Estimated by a model fitted to DFT

Compound & Functional & Work of interfacial separation [J m⁻²] \\
\hline
P63/mmc Os(0001) on P63/mmc Tm(0001) & ML-estimated r²SCAN+rVV10 & 4.39 \\
P-3m1 Ta2C(01-11) on P6322 Ni3N(10-11) & ML-estimated r²SCAN+rVV10 & 4.55 \\
VTc(110) (Pm-3m) grown on Ti₅Al₂C₃(0001) (R-3m) & ML-estimated r²SCAN+rVV10 & 5.08 \\
Tc(0001) (P6₃/mmc) grown on TaB₂(0001) (P6/mmm) & ML-estimated r²SCAN+rVV10 & 5.49 \\